Surrogate-model predictions

S on C's site next to interstitial N in 3C-SiC was studied in ML-predicted HSE06, where its binding energy (positive if they attract) (Fermi level at the valence band's top) equals -1.93 eV.
Interstitial Cr next to interstitial Mn in diamond cubic Si was studied in ML-estimated HSE06, where its binding energy (positive if they attract) (Cr_i(+1) + Mn_i(+1) → Cr_i–Mn_i(+2)) equals 0.35 eV.
Within estimated HSE06, the Be_Hf-N_i complex in HfO2 in Pca21 is found to have a binding energy (positive if they attract) (between neutral defects) of 4.42 eV.
Al on the Zr sublattice paired with the Cu_i defect at nearest-neighbour distance in monoclinic ZrO2 in P21/c was studied in surrogate HSE06, where its fixed-charge binding energy for Al_Zr(-1) + Cu_i(-1) → Al_Zr–Cu_i(-2) equals 0.46 eV.
Within estimated HSE06, the K_i defect next to the Cr_i defect in α-quartz SiO2 in P3221 is found to have a binding energy at E_F = the conduction band's bottom of 0.53 eV.
Within surrogate HSE06, the C_i defect adjacent to the F-on-O substitution in theta-Al2O3 in C2/m is found to have an energy lowering upon pairing, F_O(+1) + C_i(+2) → F_O–C_i(+3) of -0.98 eV.
Within estimated HSE06, a complex of O at a Se site and substitutional Zr on the W sublattice in bulk 2H-WSe2 is found to have a binding energy with the Fermi level at the valence band's top of 0.62 eV.
The Nb_In-O_i pair in bixbyite In2O3 was studied in ML-HSE06, where its binding energy (positive if they attract) (between neutral defects) equals 2.58 eV.
The N_C-O_C complex in C in Fd-3m was studied in ML-predicted HSE06, where its binding energy (positive if they attract) (N_C(+1) + O_C(0) → N_C–O_C(+1)) equals 2.51 eV.
A nearest-neighbor pair of Zn at a Sn site and Br replacing an O atom in rutile SnO2 in P42/mnm was studied in ML-estimated HSE06, where its binding energy of the pair in charge state -1 equals 1.81 eV.
Al on Ga's site next to interstitial vanadium (V, which isn't a vacancy) in wurtzite GaN in P63mc was studied in ML-DFT-HSE06, where its binding energy (> 0 is attractive) for n-type limit, EF = Ec equals 0.07 eV.
A pair made of the vanadium interstitial and the Fe interstitial in h-BN in P6₃/mmc, no. 194 was studied in ML-HSE06, where its binding energy (positive if they attract) (between neutral defects) equals 2.23 eV.